Estimated by a model fitted to DFT

crystal & symmetry & system & functional & remark & result \\
\hline
hexagonal La2O3 & - & single Ge atom replacing La next to the Mg-on-La substitution & ML-estimated HSE06 & shallow levels aren't counted & transition level above valence band (-2/-4) 4.57 eV \\
4H-SiC & - & P on C's site next to Pd on C's site & surrogate HSE06 & shallow levels aren't counted & position of the 0/-1 level above the VBM 2.42 eV \\
zinc-blende GaAs & F-43m & C_As substitutional defect next to the Br-on-As substitution & surrogate HSE06 & shallow levels aren't counted & thermodynamic charge transition level (+1/-1) from the valence band 1.25 eV \\
wurtzite GaN & P63mc & interstitial O atom with substitutional C on the N site as its nearest neighbour & ML-predicted HSE06 & shallow levels aren't counted & energy of the +1/0 transition below the conduction band bottom 2.15 eV \\